Machine-learning estimates, not calculations

[ML-DFT-HSE06] GaAs, complex of Se replacing As and F replacing As (remark: shallow levels aren't counted): (1+/3+) thermodynamic transition level above the valence band edge = 0.33 eV
[ML-DFT-HSE06] 2H-MoS₂ (P6₃/mmc, hexagonal), complex of a Li interstitial defect and a C interstitial defect: binding energy for Cᵢ¹⁺ + Liᵢ¹⁺ -> (Cᵢ–Liᵢ)²⁺ (> 0 is attractive) = -0.09 eV
[ML-estimated DFT-HSE06] Si, complex of a Mn interstitial defect and a F interstitial defect: binding energy for neutral pair from neutral constituents (> 0 is attractive) = 1.8 eV
[ML-estimated DFT-r2SCAN] AlAs (F-43m), P migration by the interstitial mechanism, zinc-blende, charge -1: migration barrier = 0.93 eV
[ML-predicted DFT-HSE06] AlN, complex of P replacing Al and antisite Al on the N sublattice (remark: shallow levels aren't counted): (1-/0) thermodynamic transition level above the valence band edge = 4.42 eV
[surrogate DFT-HSE06] rutile TiO₂, complex of a C interstitial defect and Ga replacing Ti (remark: shallow levels aren't counted): (3+/4+) thermodynamic transition level above the valence band edge = 0.07 eV
[ML-predicted DFT-HSE06] beta-Si₃N₄, complex of Zr replacing Si and Sn replacing Si: binding energy for n-type limit, EF = Ec (> 0 is attractive) = -1.46 eV
[ML-DFT-HSE06] α-quartz SiO₂ (P3₂21, trigonal), complex of a K interstitial defect and Lu replacing Si: binding energy for Lu_Si⁰ + Kᵢ¹⁺ -> (Lu_Si–Kᵢ)¹⁺ (> 0 is attractive) = 0.75 eV
[ML-DFT-HSE06] monoclinic HfZrO₄ (Pc, monoclinic), complex of Mn replacing Hf and Ag replacing Zr, ordered alloy phase: binding energy for n-type limit, EF = Ec (> 0 is attractive) = -1.1 eV
[ML-estimated DFT-HSE06] HfSiO4 (I41/amd), Br on O's site next to interstitial Ni: binding energy for Br_O¹⁺ + Niᵢ⁰ -> (Br_O–Niᵢ)¹⁺ (> 0 is attractive) = 0.51 eV
[estimated DFT-HSE06] HfO2 (Pca21), interstitial Cr next to interstitial Ni: binding energy for Crᵢ¹⁺ + Niᵢ⁰ -> (Crᵢ–Niᵢ)¹⁺ (> 0 is attractive) = 0.47 eV
[estimated DFT-r2SCAN] ZrO2 (P21/c), Co migration by the interstitial mechanism, monoclinic, charge +2: migration barrier = 3.14 eV
[ML-DFT-HSE06] 4H-SiC (P6₃mc, hexagonal), complex of Sc replacing Si and Sb replacing C (remark: shallow levels aren't counted): (1+/2+) thermodynamic transition level above the valence band edge = 0.3 eV
[estimated DFT-HSE06] ZnO, complex of Nb replacing Zn and Ag replacing Zn (remark: shallow levels aren't counted): (1+/2+) thermodynamic transition level above the valence band edge = 1.93 eV
[estimated DFT-HSE06] cubic BN, complex of a K interstitial defect and Sc replacing B (remark: shallow levels aren't counted): (1-/1+) thermodynamic transition level below the conduction band edge = 0.16 eV
[ML-DFT-r2SCAN] monoclinic Al₂O₃ (C2/m, monoclinic), Se interstitial migration, θ-phase, neutral charge state: migration barrier = 0.24 eV
[ML-DFT-HSE06] zinc-blende InP (F-43m), Ag on In's site next to S on P's site: binding energy for Ag_In¹⁻ + S_P¹⁺ -> (Ag_In–S_P)⁰ (> 0 is attractive) = 0.66 eV
[estimated DFT-HSE06] ZnSe, complex of Si replacing Zn and C replacing Zn (remark: shallow levels aren't counted): (0/2+) thermodynamic transition level above the valence band edge = 1.59 eV
[ML-predicted DFT-r2SCAN] Al, V_Al-mediated O_Al diffusion: migration barrier = 0.83 eV
[estimated DFT-r2SCAN] tetragonal SrTiO₃ (I4/mcm, tetragonal), H interstitial migration, tetragonal, 1- charge state: migration barrier = 0.8 eV
[ML-DFT-HSE06] zinc-blende SiGe, complex of a Fe interstitial defect and a Ge vacancy, ordered alloy phase (remark: shallow levels aren't counted): (0/1+) thermodynamic transition level above the valence band edge = 0.11 eV
[ML-predicted DFT-HSE06] alpha-quartz GeO₂, complex of N replacing O and Cl replacing O (remark: shallow levels aren't counted): (0/1+) thermodynamic transition level above the valence band edge = 2.33 eV
[ML-estimated DFT-HSE06] cubic In₂O₃, complex of Na replacing In and B replacing In: binding energy for neutral pair from neutral constituents (> 0 is attractive) = 1.06 eV
[surrogate DFT-HSE06] tetragonal SnO, complex of Te replacing O and Sc replacing Sn: binding energy for p-type limit, EF = Ev (> 0 is attractive) = 0.42 eV
[estimated DFT-HSE06] monoclinic InGaZnO₄ (P2/m, monoclinic), complex of N replacing O and B replacing Ga, ordered alloy phase (remark: shallow levels aren't counted): (0/3+) thermodynamic transition level above the valence band edge = 1.4 eV
[ML-predicted DFT-HSE06] rhombohedral LaAlO₃, complex of Si replacing La and Cd replacing La (remark: shallow levels aren't counted): (0/1+) thermodynamic transition level above the valence band edge = 0.56 eV
[ML-DFT-HSE06] ceria (CeO₂), complex of a vanadium interstitial defect and Se replacing O (remark: shallow levels aren't counted): (2+/3+) thermodynamic transition level above the valence band edge = 2.41 eV
[ML-estimated DFT-HSE06] wurtzite GaN (P63mc), P on N's site next to Te on N's site: binding energy for P_N⁰ + Te_N²⁺ -> (P_N–Te_N)²⁺ (> 0 is attractive) = 0.4 eV
[ML-DFT-HSE06] sphalerite (ZnS), complex of Ge replacing Zn and As replacing Zn (remark: shallow levels aren't counted): (1-/1+) thermodynamic transition level above the valence band edge = 2.22 eV